- KAl₂SbO₆ in P2/m: ML-DD-r²SCANH with spin-orbit coupling energy by which the lowest direct gap exceeds the band gap with the DD-r2SCANH functional 0.070 eV
- LaRu₂Sb in C2/m: ML-r²SCAN+rVV10 absorptive part of the interband relative permittivity at 1.5 eV 26.0